Surrogate-model predictions

At the estimated r²SCAN level, Ta_{i} migration in Al5 O12 Y3 [Ia-3d] (garnet, singly positive) shows a migration barrier of 1.34 eV.
According to ML-predicted HSE, Si_{i} migration in O2 Ti1 [P4_2/mnm] (rutile, doubly positive) has a migration barrier of 1.21 eV.
At the ML-r²SCAN level, Nb_{i} migration in O1 Sn1 [P4/nmm] (tetragonal, net charge 0) shows a migration barrier of 1.01 eV.
At the surrogate HSE level, P_{i} migration in Ge [Fd-3m] (diamond-cubic, singly negative) shows a migration barrier of 0.67 eV.